Surrogate-model predictions

## In<sub>2</sub>O<sub>3</sub> (Ia-3), Re<sub>i</sub> diffusion, bixbyite, q=+5
surrogate HSE06 results
migration barrier: 1.71 eV

## 4H-SiC (P63mc), Ga on Si's site next to In on Si's site
ML-estimated HSE06 results
association energy for (Ga<sub>Si</sub>–In<sub>Si</sub>)<sup>-1</sup> from Ga<sub>Si</sub><sup>-1</sup> + In<sub>Si</sub><sup>0</sup> (positive if bound): 0.13 eV

## MgO, complex of an O monovacancy and a Mn interstitial
estimated HSE06 results
remark: shallow levels aren't counted
(+5/+4) CTL above the VBM: 0.76 eV

## Ga<sub>2</sub>O<sub>3</sub> (C2/m), W<sub>i</sub> diffusion, β-phase, q=+2
surrogate r2SCAN results
migration barrier: 1.19 eV

## low quartz (SiO<sub>2</sub>), complex of a Ca dopant on a Si site and a native O interstitial
estimated HSE06 results
association energy for Fermi level at the valence band maximum (positive if bound): 2.4 eV

## CaF2 (Fm-3m), Ba on Ca's site next to interstitial O
ML-estimated HSE06 results
association energy for (Ba<sub>Ca</sub>–O<sub>i</sub>)<sup>0</sup> from Ba<sub>Ca</sub><sup>0</sup> + O<sub>i</sub><sup>0</sup> (positive if bound): 0.49 eV

## alpha-quartz GeO<sub>2</sub>, complex of a Be dopant on a Ge site and a F interstitial
ML-predicted HSE06 results
association energy for (Be<sub>Ge</sub>–F<sub>i</sub>)<sup>-2</sup> from Be<sub>Ge</sub><sup>-1</sup> + F<sub>i</sub><sup>-1</sup> (positive if bound): 0.01 eV

## ZnS (F-43m), Ti<sub>i</sub> diffusion, zinc-blende, q=+4
ML-HSE06 results
migration barrier: 1.94 eV

## alpha-Al2O3 (R-3c), Cl on O's site next to Nb on Al's site
ML-HSE06 results
association energy for (Cl<sub>O</sub>–Nb<sub>Al</sub>)<sup>0</sup> from Cl<sub>O</sub><sup>+1</sup> + Nb<sub>Al</sub><sup>-1</sup> (positive if bound): 1.15 eV

## TiO<sub>2</sub> (P4<sub>2</sub>/mnm), Ta<sub>i</sub> diffusion, rutile, q=+5
estimated r2SCAN results
migration barrier: 1.29 eV

## GaN, complex of a Be interstitial and a Na interstitial
ML-HSE06 results
association energy for neutral defects (positive if bound): -0.13 eV

## Si, complex of N on a lattice site and a Cr interstitial
ML-HSE06 results
association energy for (N<sub>Si</sub>–Cr<sub>i</sub>)<sup>0</sup> from N<sub>Si</sub><sup>-1</sup> + Cr<sub>i</sub><sup>+1</sup> (positive if bound): 1.89 eV